Surrogate-model predictions for possibly hypothetical materials (not first-principles results)

compound & method & remark & Schottky barrier Φn [eV] \\
\hline
fcc Pt (100)/hexagonal BN (0001) stack & ML-r2SCAN+rVV10 with HSE06 band edges & this method failed a lab check & 3.68 \\
Pm-3m HfRu(110) on I-42d AgInS2(110) & ML-r2SCAN+rVV10 with HSE06 band edges & this method failed a lab check & -0.24 \\
rhombohedral PdCoO2 (01-12)/hexagonal WS2 (0001) stack & ML-r2SCAN+rVV10 with HSE06 band edges & this method failed a lab check & 0.74 \\
fcc Pt (100)/cubic KMgF3 (100) stack & ML-r2SCAN+rVV10 with HSE06 band edges & this method failed a lab check & 5.19 \\
WC-type MoP (10-11)/trigonal ZrS2 (0001) stack & ML-r2SCAN+rVV10 with HSE06 band edges & this method failed a lab check & 0.27 \\
Pm-3n Nb3Te(110) on F-43m AlSb(110) & ML-r2SCAN+rVV10 with HSE06 band edges & this method failed a lab check & 0.92 \\
cubic LaPb3 (110)/cubic GeTe (110) stack & ML-r2SCAN+rVV10 with HSE06 band edges & this method failed a lab check & 0.17 \\
hexagonal NbN (10-10)/tetragonal AgGaS2 (101) stack & ML-r2SCAN+rVV10 with HSE06 band edges & this method failed a lab check & 1.51 \\